ML estimates:

formula, space group, theory, average interband ε₂ between 800 and 2500 nm
La2PtIn7, P4mm, ML-DFT (r2SCAN), 46.8
Ni5Pt4Sn4, I4/m, ML-DFT (r2SCAN), 42.5
GaTe5, Cmmm, ML-r²SCAN+rVV10, 50.7
La2YSb3, "Immm, No. 71", ML-r²SCAN+rVV10, 10.4